# Machine-learning estimates for real and hypothetical materials (not simulated directly)

## gittinsite (CaZrSi2O7), promethium replacing calcium, in the growth that favours it most
ML-r2SCAN with HSE06 band edges results
remark: further charges may be stable
formation energy with Fermi level in mid gap: -0.8 eV

## cubic Ca2Si
ML-r²SCAN results
electronic permittivity by r2SCAN: 10

## Ru(0001) on CoSi(110) (FeSi structure)
ML-r2SCAN+rVV10 results
remark: this method failed a lab check
work of separation: 4.3 J/m²

## Rb4YSb3Se8 in P1, (11-1) surface
ML-r²SCAN results
surface energy: 0.2 J/m2

## Sc3Ga3Ge in C2/m
ML-r²SCAN results
plasma frequency: 2.5 eV

## Hf2Rh2BiAs(001) surface in Pm
ML-r²SCAN results
ionization energy: 3.9 eV

## Ca2MgMoN4(110) surface in Pmn21
ML-r²SCAN results
surface energy: 0.9 J/m2

## SrF2(331) surface in Fm-3m, from the bulk band edges
ML-r²SCAN results
ionization energy: 7.8 eV

## Sr7I2F12(0001) surface in P-3m1
ML-r²SCAN results
surface energy: 0.1 J/m2

## Li4Sb3TeO12 in P1
ML-r2SCAN, from the Fermi surface results
mean plasma frequency: 1.6 eV

## amorphous silicon strontium aluminum oxide (Si0.67Sr0.19Al0.14O1.74)
ML-r²SCAN results
remark: a learned potential made the glass
formation energy: -3.1 eV/atom

## Ti7SiN8 in Fm-3m
ML-r²SCAN results
predicted band gap: 0.0 eV

## BaBiSbO5 in C2/c
ML-HSE06 results
predicted band gap: 3.3 eV

## IIrF6 in R-3
ML-HSE06 results
predicted band gap: 2.2 eV

## ordered Na0.5Li0.5YSe2 in P2/m
ML-HSE06 results
predicted band gap: 2.4 eV

## Co4Pt3 in P63/m, (10-10) surface
ML-r2SCAN+rVV10 results
surface energy: 2.4 J/m2

## Na4GaB3Te8 in P1
ML-r2SCAN+rVV10 results
formation energy: -0.4 eV/atom

## amorphous Si83Y11B6 oxynitride with 66% N
ML-r²SCAN results
remark: a learned potential made the glass
static dielectric constant: 9

## CaHgSi2P4 in I-4
ML-r2SCANh results
remark: without LO-TO splitting
highest zone-center phonon frequency: 496 cm-1

## In0.25Al0.1875Ga0.5625P/Al0.375Ga0.625As0.25P0.75, (001) orientation, at the in-plane lattice constant of In0.3125Ga0.6875As
ML-HSE06 + spin-orbit coupling results
remark: this method failed a lab check
electron barrier from the first layer into the second: -0.1 eV

## K2IrBr2F4 in C2/m
ML-r²SCAN results
formation energy: -2.0 eV/atom

## Sc3In4Sn2Se6 in R3m
ML-r2SCAN+rVV10 results
plasma frequency: 3.0 eV

## In0.5625Al0.4375As0.9375Sb0.0625/GaSb, (001) orientation, at the in-plane lattice constant of InAs0.5P0.5
ML-HSE06 + spin-orbit coupling results
remark: this method failed a lab check
hole barrier from the first layer into the second: -0.9 eV

## Sr2CaSc6Te12(111) surface in P2/m
ML-r²SCAN results
ionization energy: 5.1 eV